# Values estimated by a neural network for materials that may not exist

Calculations on K2PdF4I2 (#12) with ML-r²SCAN + spin-orbit coupling yield a CB spin-splitting coefficient α of 0.000 eV Å.
Calculations on Ti3Co4Si4 (Immm) with ML-r2SCAN yield a reflectivity (450 nm) of 51 %.
Calculations on C11H10ClN3O (P-1) with ML-r²SCAN+rVV10 yield an elastic constant C33 of 24 GPa.
With ML-r2SCAN, we obtain for CaIr6Ge3Pd (#187) a plasma frequency along the direction where it is lowest of 2.8 eV.